{"compound": "Sr2MnO3", "space_group": "C2/c, No. 15", "method": "ML-r2SCAN+U", "Poisson ratio": 0.283}
{"compound": "Sr2Pd3O4N", "space_group": "P-4m2, No. 115", "method": "ML-r2SCAN", "Poisson ratio": 0.358}
{"compound": "Ca2Ru2GeSi", "space_group": "P4mm, No. 99", "method": "ML-r2SCAN", "Poisson ratio": 0.227}
{"compound": "Sr7TaSi2N9", "space_group": "P21/m", "method": "ML-r2SCAN", "Poisson ratio": 0.273}
{"compound": "Ba2Sb6P2Pt2Rh", "space_group": "C2/m", "method": "ML-r2SCAN+rVV10", "Poisson ratio": 0.297}
{"compound": "Ba5Al10Cu2Ag3Sn5", "space_group": "Cmce, No. 64", "method": "ML-r2SCAN", "Poisson ratio": 0.256}
{"compound": "LaMoSbO6", "space_group": "P-42_1m, No. 113", "method": "ML-r2SCAN", "Poisson ratio": 0.332}
{"compound": "LaPd4Sn12", "space_group": "Im-3, No. 204", "method": "ML-r2SCAN", "Poisson ratio": 0.397}